Surrogate-model predictions

FeNi (101) (P4/mmm) grown on MgTiO₃ (0001) (R3̄) / ML-predicted r²SCAN+rVV10 (remark: this method failed a lab check: work of separation) / W_sep 1.3 J m-2
PaAs (100) (Fm3̄m) grown on ScGe (001) (Cmcm) / ML-predicted r²SCAN+rVV10 / W_sep 1.5 J m-2
Dy (101̄0) (P6₃/mmc) grown on LiF (100) (Fm3̄m) / ML-predicted r²SCAN+rVV10 (remark: this method failed a lab check: work of separation) / W_sep 0.6 J m-2
Rb₂O (111) (Fm3̄m) grown on SrMg₂Sb₂ (0001) (P3̄m1) / ML-predicted r²SCAN+rVV10 / W_sep 1.3 J m-2
NbAu₂ (101̄1) (P6/mmm) grown on TiSi₂ (001) (Cmcm) / ML-predicted r²SCAN+rVV10 / W_sep 3.1 J m-2
Li (110) on PbWO₄ (101) / ML-predicted r²SCAN+rVV10 (remark: this method failed a lab check: a work of adhesion's change between two substrates) / W_sep 1.3 J m-2
Ti₂GaC (0001) (P6₃/mmc) grown on LiO (0001) (P6₃/mmc) / ML-predicted r²SCAN+rVV10 (remark: this method failed a lab check: work of separation) / W_sep 10.9 J m-2